# Approximate values from a learned model for real and hypothetical materials (not first-principles results)

1. Cs₅BrF₄ (R3̄m): ML-DFT-HSE06 estimated band gap 5.7 eV
2. silver bismuth fluoride AgBiF₄ (I4₁/amd): ML-GW (G0W0 from HSE06) estimated band gap 6.3 eV
3. Fe₂O(TeO₄)₂·9H₂O (P1): ML-HSE06+D3 estimated band gap 4.1 eV
4. ordered K₁.₅Na₀.₅ReBr₄F₂ (P2₁): ML-DFT-HSE06 estimated band gap 2.8 eV
5. calcium gold nitride Ca₂AuN (R3m): ML-DFT-HSE06 estimated band gap 1.0 eV
6. silver gold iodide AgAu₃I₉ (C222₁): ML-DFT-HSE06 estimated band gap 0.2 eV
7. Sr₅Bi₂Te₂Se₆ (P3̄m1): ML-DFT-HSE06 estimated band gap 1.4 eV
8. intermetallic DyCu₇Al₅ (Imm2): ML-DFT-HSE06 (remark: 4f levels left out) estimated band gap 0.0 eV
9. Cs6Ni3GeS8 (P21/c): ML-DFT-HSE06 estimated band gap 2.7 eV
10. LiHfNiGa (F-43m): ML-DFT-HSE06 estimated band gap 1.1 eV
11. europium neodymium plutonium oxide EuNdPuO₆ (P3̄1c): ML-DFT-HSE06 (remark: 4f levels left out) estimated band gap 1.8 eV
12. Cs₅ThICl₁₀ (P1̄): ML-DFT-HSE06 estimated band gap 3.3 eV